Provenance: each value below was estimated by a machine-learned model emulating the named method, and none was calculated or measured. Some random noise has been added.

For the segregation energy (energy change on moving the dopant from inside the semiconductor to its most stable interface site) for an interstitial titanium atom at the Si(100) face beneath a layer of amorphous Al0.6Nd0.4O1.5 (remark: an idealized interface; a learned potential made the glass), the ML-predicted r²SCAN value is -1.14 eV.
In ML-predicted r²SCAN, the bulk-to-interface segregation energy associated with a single nickel interstitial at the Mg/SiGe(100) interface (remark: an idealized interface) is -1.4 eV.
With exchange and correlation described by ML-predicted r²SCAN, the dopant segregation energy (positive if the dopant prefers the semiconductor interior to every interface site) for a single cobalt interstitial where Er meets Si(111) (remark: an idealized interface) is -1.44 eV.
The predicted interfacial dopant segregation energy for sulfur on a host lattice site at the interface between Zr6FeAl2 and Si(100) (remark: an idealized interface), using ML-predicted r²SCAN, is about -3.18 eV.
